crystal & symmetry & system & method & remark & result \\
\hline
ordered Mg$_{0.2}$Zn$_{0.8}$Se & R3m & Se$_{Mg}$ center & ML-DD-RSH-CAM & further charges may be stable & transition level ε(+1/0) measured from the VBM 0.98 eV \\
C2/m Al2O3(100) on I-4 Ni3P(100), fit 2 & - & - & ML-r2SCAN+rVV10 & this method failed a lab check & work of separation 0.98 J/m² \\
BaLiAuGeSe4 & C2 & - & ML-r2SCAN and r2SCAN+rVV10 & - & ε(0) 11.4 \\
amorphous Zr0.8Ga0.2O1.9 on GaN & - & - & ML-r2SCAN with hybrid band edges & a learned potential made the glass; this method failed a lab check & electron tunneling barrier 1.41 eV \\
Hf$_{9}$Si$_{7}$Ni$_{18}$Os$_{5}$ & P2$_{1}$/m & - & ML-DFT-r2SCAN & - & enthalpy of formation -0.67 eV/atom \\
largely disordered Au$_{3}$Os/a-ZrO$_{2}$ stack, with 4.5 O/nm² at the interface & - & - & ML-DFT-r2SCAN & a learned potential made the glass; this method failed a lab check & effective work function 5.73 eV \\
DyCdIn (10$\bar{1}$1) & P$\bar{6}$2m & - & ML-DFT-r2SCAN & - & vacuum work function 3.76 eV \\
crystalline Ta$_{3}$MoN$_{4}$/a-Al$_{2}$O$_{3}$ stack & - & - & ML-DFT-r2SCAN & a learned potential made the glass; this method failed a lab check & effective work function 5.09 eV \\